# Properties predicted by machine learning for known or invented materials (not first-principles results)

Compound, Symmetry, Method, Young's modulus [GPa]
Ag17 Al1 Pd9, R3m, ML-r2SCAN, 104
Te2TaO6, P42/mnm, ML-r2SCAN, 117
Al1 S1 Ta4, P4/mcc, ML-r2SCAN, 212
As2 Fe2 O3 S2, I-4m2, ML-r2SCAN+rVV10, 53
Ga12 Hg1 P4 Rb4 Sb6, P312, ML-r2SCAN, 78
In1 Te2 Zr1, P-3m1, ML-r2SCAN, 48
C2 Nb1 W1, P63/mmc, ML-r2SCAN, 486
K2 Pt3 Se6 Sn1, P-3m1, ML-r2SCAN+rVV10, 41
Ba14 Ga3 O20 Sc1, Pm, ML-r2SCAN, 93
ordered Ta0.5Nb0.5Ga, P4/mmm, ML-r2SCAN, 174
P1 Ru4 Sc5, P4/mmm, ML-r2SCAN, 148
Ca6 Pt1 S1 Sr2, Fm-3m, ML-r2SCAN, 35
Ga2 Nb3 O20 Sc3 Ta2, Cmc21, ML-r2SCAN, 216
Ba3 Ir6 K1 O19, R3, ML-r2SCAN, 130
Bi4 La8 S1 Sb3, R-3m, ML-r2SCAN+rVV10, 85
Ni3Pt2O, Cmcm, ML-r2SCAN+rVV10, 163
Ba6 Sb2 Ti1, I222, ML-r2SCAN, 23
Rb4Na2Ce3Y3S12, P2/m, ML-r2SCAN+rVV10, 64
C5 Ni6, C2/m, ML-PBEsol, 261
B2 Br1 Cr1 V1, Cmcm, ML-PBEsol, 98
Ba2 Na3 O6 U1, C2/m, ML-r2SCAN+U, 82
C2 Ga1 Mg4 N1, P3m1, ML-r2SCAN+rVV10, 167
Cr1 O2, C2, ML-r2SCAN, 188
Ho2 Y1, Immm, ML-r2SCAN, 69
Be1 C1 N2, I-42d, ML-r2SCAN+rVV10, 178
Cu2 Ir1 O8 Sb1, R-3m, ML-r2SCAN, 231
As4 Ca3 In2, Pnnm, ML-r2SCAN+rVV10, 80
Br4 Cu1 Na3, Pmn21, ML-r2SCAN, 17
K2 O2 Ra1, P-3m1, ML-LDA, 46
Ge2 In1 Ir1 Nd2 Ni3, P4/mmm, ML-r2SCAN, 126
Hg3 Mg8 Re1 Te12, P1, ML-r2SCAN+rVV10, 32
In1 Mg1 Sc1 Se4, I-4, ML-r2SCAN, 29